Compound & Space group & Theory & Δn \\
\hline
PtCs2Cl4 & P4/mmm & ML-HSE06 & 0.097 \\
CuYSrSe3 & Cmcm & ML-HSE06 & 0.146 \\
Ba8HfGe6O22 & P21 & ML-HSE06 & 0.015 \\
Ga2S3 & Cc & ML-r²SCAN, of the electrons alone, at long wavelengths & 0.052 \\
Al3YSrO7 & Cmm2 & ML-HSE06 & 0.022 \\
TaFrB2O6 & Pmn2_1 & ML-HSE06 & 0.057 \\
La2GeO4Se & Pbcm & ML-r2SCAN & 0.044 \\
Pt2Ag6Cl7F7 & P6_3/m & ML-r2SCAN & 0.093 \\
Zr3TiSn4Se12 & R3m & ML-HSE06, of the electrons alone, at long wavelengths & 0.554 \\
Ba3CaSb2O9 & P-1 & ML-r2SCAN & 0.024 \\
LaGdCuSiO6 & P21 & ML-HSE06, of the electrons alone, at long wavelengths & 0.075 \\
MnYTeO6 & C2/c & ML-HSE06 & 0.207 \\
Ta2Zr2O7 & Fd-3m & ML-HSE06 & 0.000 \\
La2BaTeO7 & P2_1/c & ML-HSE06 & 0.034 \\
NaY(BH4)4 & C2221 & ML-HSE06 & 0.013 \\
ZnGdLaO4 & C2/m & ML-HSE06, of the electrons alone, at long wavelengths & 0.042 \\
BaWO3 & R-3 & ML-HSE06 & 0.324 \\
CsLi2NdAs2 & P-3m1 & ML-HSE06 & 0.241 \\
scheelite-type W2BiNaO8 & I-4 & ML-HSE06 & 0.086 \\
C2H5O5P & P2_12_12_1 & ML-HSE06 & 0.052 \\
In2V4BaF13 & Fddd & ML-r²SCAN+U+rVV10 and HSE06 & 0.309 \\
WSbOF9 & P2_1/c & ML-r²SCAN and r²SCAN+rVV10 & 0.030 \\
Ba3SiMo2O9 & P-62c & ML-HSE06 & 0.449 \\
HfSc2O5 & Cmcm & ML-HSE06 & 0.049 \\
VZr11O24 & Pmm2 & ML-HSE06 & 0.103 \\
Rh2VLu3O9 & P3 & ML-HSE06 & 0.062 \\
NaMnF5 & Pnma & ML-HSE06 & 0.051 \\
Rh2ZnSe4 & P-1 & ML-HSE06 & 0.314 \\
Al4MgO7 & C2/c & ML-r2SCAN & 0.029 \\
YAuO3 & Cmmm & ML-r2SCAN & 0.476 \\
V2FeFr3O8 & C2/c & ML-r²SCAN+U and HSE06 & 0.050 \\
SrIn2As2O7 & R32 & ML-r2SCAN & 0.103 \\